{"compound": "Cr3V in contact with HfO2", "method": "ML-r2SCAN meta-GGA", "remark": "a learned potential made the glass", "unrelaxed Wad [J/m²]": 3.20}
{"compound": "crystalline TiHfC2 on amorphous ZrO2 with 7 O/nm² between them", "method": "ML-r2SCAN meta-GGA", "remark": "a learned potential made the glass", "unrelaxed Wad [J/m²]": 3.40}
{"compound": "CrPt on amorphous Al2O3", "method": "ML-r2SCAN meta-GGA", "remark": "a learned potential made the glass", "unrelaxed Wad [J/m²]": 1.95}
{"compound": "largely disordered Zr3Pt in contact with HfO2, with 4.5 O/nm² at the interface", "method": "ML-r2SCAN meta-GGA", "remark": "a learned potential made the glass", "unrelaxed Wad [J/m²]": 3.87}
{"compound": "Pt3Zn in contact with HfO2", "method": "ML-r2SCAN meta-GGA", "remark": "a learned potential made the glass", "unrelaxed Wad [J/m²]": 1.58}
{"compound": "CoY in contact with HfO2, with 4.5 O/nm² at the interface", "method": "ML-r2SCAN meta-GGA", "remark": "a learned potential made the glass", "unrelaxed Wad [J/m²]": 3.40}
{"compound": "CaMo on amorphous ZrO2", "method": "ML-r2SCAN meta-GGA", "remark": "a learned potential made the glass", "unrelaxed Wad [J/m²]": 3.13}
{"compound": "crystalline NbTaC2 in contact with Al2O3, with 2 O/nm² at the interface", "method": "ML-r2SCAN meta-GGA", "remark": "a learned potential made the glass", "unrelaxed Wad [J/m²]": 2.75}
{"compound": "Au3Mn in contact with SiO2", "method": "ML-r2SCAN meta-GGA", "remark": "a learned potential made the glass", "unrelaxed Wad [J/m²]": 0.15}
{"compound": "Pt3Cu in contact with ZrO2, with 7 O/nm² at the interface", "method": "ML-r2SCAN meta-GGA", "remark": "a learned potential made the glass", "unrelaxed Wad [J/m²]": 2.19}
{"compound": "SrPd in contact with ZrO2", "method": "ML-r2SCAN meta-GGA", "remark": "a learned potential made the glass", "unrelaxed Wad [J/m²]": 2.25}
{"compound": "crystalline WN on amorphous SiO2", "method": "ML-r2SCAN meta-GGA", "remark": "a learned potential made the glass", "unrelaxed Wad [J/m²]": 1.08}
{"compound": "Co3Ru in contact with ZrO2, with 7 O/nm² at the interface", "method": "ML-r2SCAN meta-GGA", "remark": "a learned potential made the glass", "unrelaxed Wad [J/m²]": 2.43}
{"compound": "Zr3Rh in contact with ZrO2", "method": "ML-r2SCAN meta-GGA", "remark": "a learned potential made the glass", "unrelaxed Wad [J/m²]": 3.97}
{"compound": "Ag3Ru on amorphous SiO2", "method": "ML-r2SCAN meta-GGA", "remark": "a learned potential made the glass", "unrelaxed Wad [J/m²]": 0.17}
{"compound": "HfN in contact with HfO2", "method": "ML-r2SCAN meta-GGA", "remark": "a learned potential made the glass", "unrelaxed Wad [J/m²]": 3.03}
{"compound": "crystalline W3HfC4 in contact with ZrO2, with 2 O/nm² at the interface", "method": "ML-r2SCAN meta-GGA", "remark": "a learned potential made the glass", "unrelaxed Wad [J/m²]": 3.66}
{"compound": "crystalline Zr in contact with ZrO2, with 4.5 O/nm² at the interface", "method": "ML-r2SCAN meta-GGA", "remark": "a learned potential made the glass", "unrelaxed Wad [J/m²]": 3.85}
{"compound": "Os3Lu in contact with ZrO2", "method": "ML-r2SCAN meta-GGA", "remark": "a learned potential made the glass", "unrelaxed Wad [J/m²]": 3.56}
{"compound": "HfTl on amorphous HfO2", "method": "ML-r2SCAN meta-GGA", "remark": "a learned potential made the glass", "unrelaxed Wad [J/m²]": 1.70}
{"compound": "CaMo in contact with HfO2", "method": "ML-r2SCAN meta-GGA", "remark": "a learned potential made the glass", "unrelaxed Wad [J/m²]": 2.78}
{"compound": "crystalline Rh3TaN4 in contact with ZrO2", "method": "ML-r2SCAN meta-GGA", "remark": "a learned potential made the glass", "unrelaxed Wad [J/m²]": 2.14}
{"compound": "crystalline WMoC2 in contact with HfO2", "method": "ML-r2SCAN meta-GGA", "remark": "a learned potential made the glass", "unrelaxed Wad [J/m²]": 1.49}
{"compound": "crystalline CuWC2 in contact with HfSiO4, with 7 O/nm² at the interface", "method": "ML-r2SCAN meta-GGA", "remark": "a learned potential made the glass", "unrelaxed Wad [J/m²]": 1.39}
{"compound": "BeTa on amorphous Al2O3", "method": "ML-r2SCAN meta-GGA", "remark": "a learned potential made the glass", "unrelaxed Wad [J/m²]": 2.82}
{"compound": "largely disordered Pt3La in contact with HfO2, with 7 O/nm² at the interface", "method": "ML-r2SCAN meta-GGA", "remark": "a learned potential made the glass", "unrelaxed Wad [J/m²]": 3.35}
{"compound": "TaTi on amorphous SiO2", "method": "ML-r2SCAN meta-GGA", "remark": "a learned potential made the glass", "unrelaxed Wad [J/m²]": 3.15}
{"compound": "crystalline Mo3TaC4 in contact with HfSiO4", "method": "ML-r2SCAN meta-GGA", "remark": "a learned potential made the glass", "unrelaxed Wad [J/m²]": 0.89}
{"compound": "crystalline Hf3Pd in contact with HfO2", "method": "ML-r2SCAN meta-GGA", "remark": "a learned potential made the glass", "unrelaxed Wad [J/m²]": 4.01}
{"compound": "crystalline Hf3WN4 in contact with SiO2", "method": "ML-r2SCAN meta-GGA", "remark": "a learned potential made the glass", "unrelaxed Wad [J/m²]": 0.59}
{"compound": "La in contact with ZrO2, with 7 O/nm² at the interface", "method": "ML-r2SCAN meta-GGA", "remark": "a learned potential made the glass", "unrelaxed Wad [J/m²]": 4.08}
{"compound": "crystalline Zr3ScN4 on amorphous ZrO2", "method": "ML-r2SCAN meta-GGA", "remark": "a learned potential made the glass", "unrelaxed Wad [J/m²]": 2.49}